Approximate values from a learned model:

compound; symmetry; system; functional; remark; result
monoclinic Au2 Mg1 Pd8(001); No. 12; -; ML-r2SCAN; -; surface energy 1.50 J/m²
amorphous Fe₅₉Sc₃₀B₁₁; -; -; ML-r2SCAN; "a learned potential made the glass; the modulus is about 15% above a fully relaxed glass's"; Young's modulus 96 GPa
monoclinic Ca1 Gd2 O6 Ti1; No. 14; -; ML-r2SCAN and HSE06; -; static permittivity 31.8
orthorhombic CoP; -; -; ML-r2SCAN, quasi-harmonic to first order; -; mean linear thermal expansion at 300 K by r2SCAN 9.6 10⁻⁶/K
monoclinic Br8 In2 Sn3; No. 12; -; ML-r2SCAN+rVV10; -; hole mass 1.05 m_e
amorphous N₁₄Si₈₆ (ρ = 2.269 g/cm³); -; -; ML-r2SCAN+rVV10; a learned potential made the glass; formation energy 0.03 eV/atom
monoclinic Cu1 H2 O6 Pb1 Se1; No. 11; -; ML-HSE06; -; electronic permittivity 3.45
NbB2 on CdS(10-10); -; -; ML-r2SCAN; -; interface energy 0.74 J/m²
amorphous SiO₂–La₂O₃–TiO₂ (79.1 mol% SiO₂, 9.9 mol% La₂O₃, 11 mol% TiO₂); -; -; ML-r2SCAN; a learned potential made the glass; static dielectric constant 7.8
Cr8FeSi3; P42/mmc; -; ML-r2SCAN; -; resistivity at 300 K 54 μΩ cm
HfTe₂/ML GeSe; -; -; ML-r2SCAN+rVV10 with HSE06 band edges; this method failed a lab check; electron barrier 1.58 eV
NaMn2NTe; P4mm; (100) surface; ML-r2SCAN; -; ionization potential 3.84 eV
Ge2Sb2S5; P-3m1; (01-11) surface; ML-r2SCAN+rVV10; -; work function 4.64 eV
tetragonal Ag2 Cd1 Si1 Te4; No. 121; Sr_Ag center; ML-HSE06; further charges may be stable; transition level above valence band (+1/0) 1.10 eV
junction between In₀.₈₁₂₅Al₀.₁₈₇₅As₀.₆₂₅P₀.₃₇₅ and In₀.₅₆₂₅Al₀.₃₁₂₅Ga₀.₁₂₅As (substrate: In₀.₅Ga₀.₅As(001)); -; -; ML-HSE06+SOC; this method failed a lab check; electron barrier from the first layer into the second 0.02 eV
orthorhombic H1 La2 N1 Te1; No. 59; -; ML-r2SCAN; -; mean lattice thermal conductivity with one isotope of each element at 300 K by the Boltzmann equation in r2SCAN 4.9 W/(m K)
monoclinic Hf3 Sc1 V8(111̄); No. 8; -; ML-r2SCAN; -; surface energy 1.96 J/m²
junction between In₀.₆₂₅Ga₀.₃₇₅P and In₀.₁₈₇₅Ga₀.₈₁₂₅As₀.₈₇₅Sb₀.₁₂₅ (substrate: Cd₀.₁₈₇₅Mg₀.₈₁₂₅S(110)); -; -; ML-HSE06+SOC; this method failed a lab check; electron barrier from the first layer into the second -0.18 eV
monoclinic Os4 Sc1 Zr5; No. 12; -; ML-r2SCAN; -; plasma energy in r2SCAN 3.36 eV
amorphous SiO₂–WO₃ (64 mol% SiO₂, 36 mol% WO₃); -; -; ML-r2SCAN+rVV10; a learned potential made the glass; formation energy -2.61 eV/atom
La3Y3Ni2Pt3Au; Fmm2; -; ML-r2SCAN; -; plasma energy in r2SCAN 2.99 eV
P63/mmc Pt2Si3(10-10) on P63mc GaN(10-10); -; -; ML-r2SCAN+rVV10 with HSE06 band edges; this method failed a lab check; electron barrier 1.01 eV
hexagonal Ga8 Mn1 S5 Zr8(202̄1); No. 187; -; ML-r2SCAN; -; surface energy 1.24 J/m²
BaLa5Cr5TiO18; P3; -; ML-r2SCAN+U; -; hole mass 8.8 m_e